Surrogate-model predictions

PdTe (10-10) covered by Na (100) by ML-predicted r2SCAN+rVV10 => work of separation 1.38 J/m²
ZrW2 (100) covered by TaTe2 (20-1) by ML-predicted r2SCAN+rVV10 => work of separation 2.04 J/m²
Fm-3m Ir(100) on I-4 Cu2ZnSnS4(100) by ML-predicted r2SCAN+rVV10 (remark: this method failed a lab check: work of separation) => work of separation 2.9 J/m²
CrBr3 (0001) covered by cubic ZrO2 (111) by ML-predicted r2SCAN+rVV10 => work of separation 0.33 J/m²
F-43m InSb(100) on P42/mnm FeF2(110) by ML-predicted r2SCAN+rVV10 => work of separation 0.61 J/m²
TiB2 (10-11) covered by NiGe (001) by ML-predicted r2SCAN+rVV10 => work of separation 2.66 J/m²
BaSiN2 (010) covered by MoO3 (100) by ML-predicted r2SCAN+rVV10 => work of separation 0.98 J/m²
InP (110) covered by CuInS2 (101) by ML-predicted r2SCAN+rVV10 => work of separation 0.95 J/m²